Estimated by a model fitted to DFT

{"compound": "Fm-3m MgO(100) on P42/nmc Zn3P2(001)", "method": "ML-estimated r2SCAN+rVV10", "work of separation [J/m²]": 0.48}
{"compound": "P63/mmc Ru(10-10)/Im-3m Nb(110) junction", "method": "ML-estimated r2SCAN+rVV10", "work of separation [J/m²]": 5.9}
{"compound": "Pm-3m NbRh3(100)/Fm-3m VN(100) junction", "method": "ML-estimated r2SCAN+rVV10", "work of separation [J/m²]": 3.01}
{"compound": "I4/mmm Tb2O2Te(102)/R-3m RbNdO2(10-14) junction", "method": "ML-estimated r2SCAN+rVV10", "work of separation [J/m²]": 0.88}
{"compound": "Fm-3m Cu(100)/Pnma Ni3B(011) junction", "method": "ML-estimated r2SCAN+rVV10", "work of separation [J/m²]": 3.65}
{"compound": "Pm-3m ScPd3(111)/R32 Ni3S2(10-11) junction", "method": "ML-estimated r2SCAN+rVV10", "work of separation [J/m²]": 2.22}
{"compound": "P42/n Zr3Ge(100)/I4/mcm Mo2B(001) junction", "method": "ML-estimated r2SCAN+rVV10", "work of separation [J/m²]": 4.19}
{"compound": "R-3 SbI3(10-11)/P-421m BaSe3(001) junction", "method": "ML-estimated r2SCAN+rVV10", "work of separation [J/m²]": 0.36}
{"compound": "Cmcm BaPd(010) on C2/m Ni3Sn4(001)", "method": "ML-estimated r2SCAN+rVV10", "work of separation [J/m²]": 1.25}
{"compound": "V-terminated V3Si(111) with an Ag(111) overlayer", "method": "ML-estimated r2SCAN+rVV10", "remark": "this method has passed no lab check, and failed one on pairs that react", "work of separation [J/m²]": 2.55}
{"compound": "Fm-3m Pd(110)/Fd-3m ZrMo2(110) junction", "method": "ML-estimated r2SCAN+rVV10", "work of separation [J/m²]": 5.44}
{"compound": "Im-3m Ta(110)/P-6m2 WC(11-20) junction", "method": "ML-estimated r2SCAN+rVV10", "work of separation [J/m²]": 5.33}
{"compound": "P42/mnm V8N(100) on Fm-3m Au(110)", "method": "ML-estimated r2SCAN+rVV10", "work of separation [J/m²]": 3.87}
{"compound": "Zr-terminated Zr2SnC(0001) with a Hf(0001) overlayer", "method": "ML-estimated r2SCAN+rVV10", "remark": "this method has passed no lab check, and failed one on pairs that react", "work of separation [J/m²]": 3.64}
{"compound": "P63/mmc RhTe(10-10)/Fd-3m Ge(111) junction", "method": "ML-estimated r2SCAN+rVV10", "remark": "this method failed a lab check: work of separation", "work of separation [J/m²]": 1.17}
{"compound": "I4/mcm Ta2B(001)/P21/c LaTaO4(100) junction", "method": "ML-estimated r2SCAN+rVV10", "remark": "this method failed a lab check: work of separation", "work of separation [J/m²]": 1.26}